Estimated by a model fitted to DFT

When Sn(101) on top of LaRh(001) is calculated with ML-r2SCAN+rVV10, the work of separation is 2.24 J/m².